Formula & Symmetry & Functional & Interband ε$_{2}$ at 2 eV \\
\hline
Mg$_{3}$Ga$_{4}$ & I4mm, #107 & ML-r²SCAN & 31 \\
RbFe$_{7}$Ni & P321, #150 & ML-r²SCAN & 16 \\
Ni$_{2}$Pd$_{3}$Au$_{4}$ & C2/m, #12 & ML-r²SCAN & 17 \\
Hf$_{4}$C$_{2}$BiSb & P-6m2, #187 & ML-r²SCAN & 16 \\
MgMnGa2 & Cmme & ML-r²SCAN & 30 \\
La4Zn2Si3 & C2/m & ML-r²SCAN & 19 \\
Rh3Pd5 & P4/mmm & ML-r²SCAN & 22 \\
NTe$_{2}$O$_{7}$ & Pnma, #62 & ML-r²SCAN & 0.8 \\
Sr6Ca6Sn9GeRh3 & Pmm2 & ML-r²SCAN & 14 \\
ordered Zr$_{0.5}$Hf$_{1.5}$N & P6$_{3}$/mmc, #194 & ML-r²SCAN & 17 \\
Fe$_{12}$Sb$_{5}$ & R32, #155 & ML-r²SCAN & 21 \\
Ta$_{3}$Co$_{2}$ & P4/mmm, #123 & ML-r²SCAN & 22 \\
SrCuFeSnO$_{6}$ & F-43m, #216 & ML-r2SCAN+U & 3.6 \\
Ba16La3Rh2Au2 & R-3m & ML-r2SCAN+rVV10 & 10 \\
Al$_{15}$Rh & R-3m, #166 & ML-r²SCAN & 31 \\
La4Pd12Si3Bi & Im-3m & ML-r²SCAN & 16 \\
CaLa$_{6}$Fe$_{2}$Pt$_{2}$C$_{3}$ & P4/mmm, #123 & ML-r²SCAN & 14 \\
BaMg11Ga & P4/mmm & ML-r²SCAN & 16 \\
Mo$_{3}$ReC$_{4}$ & P-6m2, #187 & ML-r²SCAN & 18 \\
Ni$_{2}$PtSi & Fmmm, #69 & ML-r²SCAN & 28 \\
Sr$_{4}$Au$_{5}$Ge$_{2}$ & P2/m, #10 & ML-r²SCAN & 11 \\
Ta$_{2}$SeS$_{2}$ & P2$_{1}$/m, #11 & ML-r²SCAN & 7 \\
Ti$_{5}$Co$_{4}$Pt & P4/mmm, #123 & ML-r²SCAN & 16 \\
Sc$_{2}$Ca$_{3}$Zn & P4/mmm, #123 & ML-r²SCAN & 8 \\
Mg$_{6}$As$_{3}$Se$_{2}$S & C2/m, #12 & ML-r2SCAN+rVV10 & 1.3 \\
Y$_{2}$V$_{3}$MgGe$_{4}$ & P-4m2, #115 & ML-r²SCAN & 19 \\
Zr2GaAl3 & R-3m & ML-r²SCAN & 30 \\
RuIr$_{2}$Ga$_{4}$ & R-3m, #166 & ML-r²SCAN & 18 \\
Mn$_{3}$Co$_{4}$Si & I4/mmm, #139 & ML-r²SCAN & 12 \\
Mg$_{4}$Pd$_{3}$Au$_{2}$ & C2/m, #12 & ML-r²SCAN & 8 \\
TiFe$_{2}$Si & P4/mmm, #123 & ML-r²SCAN & 28 \\
La$_{2}$Al$_{2}$Zn$_{5}$Pd$_{14}$ & Cm, #8 & ML-r²SCAN & 19 \\